Surrogate-model predictions

Calculations on the Be–Re complex (Be_W–Re_W) in 2H-WS2 with estimated hybrid DFT (HSE06) yield a complex binding energy for neutral pair from neutral constituents (isolated defects minus complex) of 1.47 eV. With surrogate hybrid DFT (HSE06), we obtain for the Sb–Ti complex (Sb_C–Ti_Si) in 4H-SiC a complex binding energy for (Sb_C-Ti_Si)¹⁺ formed from Sb_C¹⁺ + Ti_Si⁰ (isolated defects minus complex) of 0.57 eV. With surrogate hybrid DFT (HSE06), we obtain for Sc on Hf's site next to Si on O's site in HfO2 (Pca21) a complex binding energy for neutral pair from neutral constituents (isolated defects minus complex) of 2.78 eV. With ML-predicted hybrid DFT (HSE06), we obtain for the N–Zn complex (N_O–Zn_Zr) in baddeleyite (ZrO2) a complex binding energy for (N_O-Zn_Zr)²⁺ formed from N_O⁴⁺ + Zn_Zr²⁻ (isolated defects minus complex) of 3.29 eV. Calculations on the Ba–La complex (Ba_Al–La_Al) in α-Al2O3 with estimated hybrid DFT (HSE06) yield a complex binding energy for n-type limit, EF = Ec (isolated defects minus complex) of 0.4 eV. Calculations on P on Zn's site next to Zr on Zn's site in wurtzite ZnO (P63mc) with ML-predicted hybrid DFT (HSE06) yield a complex binding energy for n-type limit, EF = Ec (isolated defects minus complex) of -0.57 eV. Calculations on the F–Ti complex (F_As–Ti_Ga) in zinc-blende GaAs with estimated hybrid DFT (HSE06) yield a complex binding energy for neutral pair from neutral constituents (isolated defects minus complex) of 0.79 eV. Calculations on the vacancy–Fe complex (V_Si–Fe_i) in hafnon (HfSiO4) with ML-predicted hybrid DFT (HSE06) yield a complex binding energy for neutral pair from neutral constituents (isolated defects minus complex) of 7.18 eV. Calculations on B on Ge's site next to interstitial Ge in zinc-blende SiGe (F-43m) (an ordered alloy) with surrogate hybrid DFT (HSE06) yield a complex binding energy for (B_Ge-Ge_i)¹⁻ formed from B_Ge¹⁻ + Ge_i⁰ (isolated defects minus complex) of 0.59 eV. With surrogate hybrid DFT (HSE06), we obtain for the F–Ni complex (F_Si–Ni_i) in diamond cubic Si a complex binding energy for EF = Ev + Eg/2 (isolated defects minus complex) of 0.78 eV. Calculations on the C–I complex (C_N–I_N) in beta-Si3N4 with surrogate hybrid DFT (HSE06) yield a complex binding energy for (C_N-I_N)³⁺ formed from C_N¹⁺ + I_N²⁺ (isolated defects minus complex) of -0.49 eV. Calculations on the In–Zr complex (In_Ga–Zr_Ga) in wurtzite GaN (P63mc) with ML-hybrid DFT (HSE06) yield a complex binding energy for n-type limit, EF = Ec (isolated defects minus complex) of 0.02 eV. Calculations on the Cl–H complex (Cl_O–H_i) in rutile (TiO2) with estimated hybrid DFT (HSE06) yield a complex binding energy for EF = Ev + Eg/2 (isolated defects minus complex) of 0.05 eV. Calculations on the Ag–Ag complex (Ag_Si–Ag_Si) in low quartz (SiO2) with surrogate hybrid DFT (HSE06) yield a complex binding energy for n-type limit, EF = Ec (isolated defects minus complex) of -2.81 eV. With estimated hybrid DFT (HSE06), we obtain for the O–Cl complex (O_N–Cl_i) in wurtzite AlN a complex binding energy for (O_N-Cl_i)⁰ formed from O_N¹⁺ + Cl_i¹⁻ (isolated defects minus complex) of 1.76 eV. With ML-predicted hybrid DFT (HSE06), we obtain for the Mn–W complex (Mn_Sn–W_Sn) in α-SnO (P4/nmm) a complex binding energy for (Mn_Sn-W_Sn)²⁺ formed from Mn_Sn⁰ + W_Sn²⁺ (isolated defects minus complex) of 0.22 eV. With ML-hybrid DFT (HSE06), we obtain for the Al–Be complex (Al_In–Be_In) in bixbyite In2O3 a complex binding energy for (Al_In-Be_In)¹⁻ formed from Al_In⁰ + Be_In¹⁻ (isolated defects minus complex) of -0.04 eV. With ML-predicted hybrid DFT (HSE06), we obtain for Cl on N's site next to interstitial Ni in h-BN (P63/mmc) a complex binding energy for (Cl_N-Ni_i)²⁺ formed from Cl_N²⁺ + Ni_i⁰ (isolated defects minus complex) of 0.67 eV. Calculations on the Mg–O complex (Mg_Ga–O_i) in 3C-GaP with ML-estimated hybrid DFT (HSE06) yield a complex binding energy for neutral pair from neutral constituents (isolated defects minus complex) of 0.29 eV. With ML-predicted hybrid DFT (HSE06), we obtain for the Hf–Hf complex (Hf_Si–Hf_Si) in zircon-type ZrSiO4 a complex binding energy for p-type limit, EF = Ev (isolated defects minus complex) of 0.05 eV. Calculations on Ta on Hf's site next to Ti on Zr's site in HfZrO4 (Pc) (an ordered alloy) with ML-hybrid DFT (HSE06) yield a complex binding energy for neutral pair from neutral constituents (isolated defects minus complex) of 1.18 eV. Calculations on the Sc–Fe complex (Sc_Zn–Fe_i) in zinc-blende ZnSe (F-43m) with ML-predicted hybrid DFT (HSE06) yield a complex binding energy for EF = Ev + Eg/2 (isolated defects minus complex) of -0.24 eV. Calculations on the Cl–Na complex (Cl_i–Na_i) in diamond (C) with ML-estimated hybrid DFT (HSE06) yield a complex binding energy for (Cl_i-Na_i)⁰ formed from Cl_i¹⁻ + Na_i¹⁺ (isolated defects minus complex) of 2.26 eV. Calculations on the Na–S complex (Na_Ga–S_O) in monoclinic Ga2O3 with surrogate hybrid DFT (HSE06) yield a complex binding energy for (Na_Ga-S_O)⁰ formed from Na_Ga²⁻ + S_O²⁺ (isolated defects minus complex) of 2.02 eV. Calculations on Nb on Cd's site next to interstitial Be in zinc-blende CdTe (F-43m) with surrogate hybrid DFT (HSE06) yield a complex binding energy for neutral pair from neutral constituents (isolated defects minus complex) of 0.4 eV. Calculations on the Si–Co complex (Si_As–Co_i) in c-BAs with estimated hybrid DFT (HSE06) yield a complex binding energy for (Si_As-Co_i)⁰ formed from Si_As¹⁻ + Co_i¹⁺ (isolated defects minus complex) of 0.77 eV. Calculations on Cu on W's site next to Na on W's site in 2H-WSe2 (P63/mmc) with ML-predicted hybrid DFT (HSE06) yield a complex binding energy for neutral pair from neutral constituents (isolated defects minus complex) of 1.53 eV. Calculations on the In–Nb complex (In_Mg–Nb_Mg) in rock-salt MgO with ML-predicted hybrid DFT (HSE06) yield a complex binding energy for (In_Mg-Nb_Mg)¹⁺ formed from In_Mg¹⁺ + Nb_Mg⁰ (isolated defects minus complex) of 0.14 eV. With ML-predicted hybrid DFT (HSE06), we obtain for a substitutional Te impurity at the O site next to an interstitial vanadium atom in cassiterite (SnO2) a complex binding energy for (Te_O-vanadium_i)¹⁺ formed from Te_O⁰ + vanadium_i¹⁺ (isolated defects minus complex) of 0.52 eV. Calculations on the vacancy–C complex (V_Ga–C_i) in zinc-blende GaSb (F-43m) with ML-estimated hybrid DFT (HSE06) yield a complex binding energy for neutral pair from neutral constituents (isolated defects minus complex) of 2 eV. Calculations on the Sr–O complex (Sr_In–O_i) in zinc-blende InP with ML-predicted hybrid DFT (HSE06) yield a complex binding energy for (Sr_In-O_i)¹⁺ formed from Sr_In¹⁺ + O_i⁰ (isolated defects minus complex) of 0.55 eV. With estimated hybrid DFT (HSE06), we obtain for the As–Mn complex (As_Ge–Mn_i) in diamond-cubic Ge a complex binding energy for (As_Ge-Mn_i)¹⁺ formed from As_Ge¹⁺ + Mn_i⁰ (isolated defects minus complex) of 0.14 eV.